Properties predicted by machine learning for materials that may not exist (not calculations).

Calculations on intermetallic In$_{9}$Mg$_{2}$Bi (space group P4/mmm) with ML-r2SCAN yield a mean imaginary dielectric constant ε₂ due to interband transitions at wavelengths of 800 to 2500 nm of 91.5.